Surrogate-model predictions

Calculations on ScS(100) [Fm-3m]/La(0001) [P6_3/mmc] with estimated r2SCAN+rVV10 yield a work of separation of 1.33 J/m².
Calculations on I4/mmm WSi2(001) on Im-3m Ir3Ge7(100) with estimated r2SCAN+rVV10 yield a work of separation of 2.53 J/m².
Calculations on AuSn(0001) [P6_3/mmc]/TlSbTe2(0001) [R-3m] with estimated r2SCAN+rVV10 (remark: this method failed a lab check: work of separation) yield a work of separation of 0.7 J/m².
With estimated r2SCAN+rVV10, we obtain for Tc(0001) [P6_3/mmc]/Hf3Te2(001) [I4/mmm] a work of separation of 1.41 J/m².
Calculations on P63/mmc Mg(10-10) on I41/amd TaBO4(110) with estimated r2SCAN+rVV10 (remark: this method failed a lab check: work of separation) yield a work of separation of 1.49 J/m².
With estimated r2SCAN+rVV10, we obtain for P6/mmm LaGa2(0001) on R-3m B13C2(0001) a work of separation of 3.07 J/m².
With estimated r2SCAN+rVV10, we obtain for Cd(0001) bonded to NaF(001) (rock salt type) (remark: this method failed a lab check: a work of adhesion's change between two substrates) a work of separation of 0.28 J/m².
With estimated r2SCAN+rVV10, we obtain for Nb3S4(10-10) [P6_3/m]/YScO3(100) [Pnma] (remark: this method failed a lab check: work of separation) a work of separation of 1.48 J/m².
Calculations on Pt3Sn(111) on Sr-ended SrSnO3(010) (orthorhombic perovskite structure) with estimated r2SCAN+rVV10 (remark: this method failed a lab check: a work of adhesion's change between two substrates) yield a work of separation of 1.23 J/m².
Calculations on TlAlF4(001) [P4/mmm]/CaMoO4(001) [I4_1/a] with estimated r2SCAN+rVV10 yield a work of separation of 0.32 J/m².
With estimated r2SCAN+rVV10, we obtain for NdTe(100) [Fm-3m]/La(111) [Fm-3m] a work of separation of 1.31 J/m².
With estimated r2SCAN+rVV10, we obtain for HfW2(110) [Fd-3m]/Ti2N(110) [P4_2/mnm] a work of separation of 4.54 J/m².
Calculations on Bi3Se4(0001) [R-3m]/PtCoO2(0001) [R-3m] with estimated r2SCAN+rVV10 yield a work of separation of 3.15 J/m².
With estimated r2SCAN+rVV10, we obtain for V3S(110) [I-42m]/MgPd(100) [Pm-3m] a work of separation of 3.25 J/m².
With estimated r2SCAN+rVV10, we obtain for Ti5Te4(110) [I4/m]/LuMg(100) [Pm-3m] a work of separation of 1.69 J/m².
With estimated r2SCAN+rVV10, we obtain for W(111) [Pm-3n]/Mo3Si(111) [Pm-3n] a work of separation of 6.39 J/m².
With estimated r2SCAN+rVV10, we obtain for La(111) [Fm-3m]/BaTiF6(11-20) [R-3m] (remark: this method failed a lab check: work of separation) a work of separation of 1.16 J/m².
Calculations on SrAg5(0001) [P6/mmm]/DyH2(111) [Fm-3m] with estimated r2SCAN+rVV10 yield a work of separation of 1.55 J/m².
Calculations on Ta3Al2C(110) [P4_132]/FeCo(110) [Pm-3m] with estimated r2SCAN+rVV10 yield a work of separation of 3.86 J/m².
With estimated r2SCAN+rVV10, we obtain for Im-3m Ta(100) on Pm-3m BaSnO3(100) (remark: this method failed a lab check: work of separation) a work of separation of 3.25 J/m².
Calculations on NbSe2(0001) [P6_3/mmc]/LaYO3(001) [Pnma] with estimated r2SCAN+rVV10 (remark: this method failed a lab check: work of separation) yield a work of separation of 0.75 J/m².
Calculations on VH2(111) [Fm-3m]/Ca2GeO4(010) [Pnma] with estimated r2SCAN+rVV10 (remark: this method failed a lab check: work of separation) yield a work of separation of 0.78 J/m².
With estimated r2SCAN+rVV10, we obtain for Pm-3m BaNbO3(100) on Fm-3m Cu(110) a work of separation of 1.62 J/m².
Calculations on TaSb2(10-1) [C2/m]/Ir(111) [Fm-3m] with estimated r2SCAN+rVV10 yield a work of separation of 2.6 J/m².